- La2RhIr (space group Amm2): ML-r2SCAN, quasi-harmonic to first order mean linear thermal expansion coefficient at 300 K from r2SCAN 9.7 ppm/K
- MgGd3O (space group Pm-3m, cubic): ML-r2SCAN, quasi-harmonic to first order mean linear thermal expansion coefficient at 300 K from r2SCAN 12.2 ppm/K
- Zn5Se4S (space group I-4, tetragonal): ML-r2SCAN+rVV10, quasi-harmonic to first order mean linear thermal expansion coefficient at 300 K from r2SCAN 7.3 ppm/K
- BeTaSi (space group P63/mmc, hexagonal): ML-r²SCAN average linear thermal expansion coefficient at 300 K 7.7 ppm/K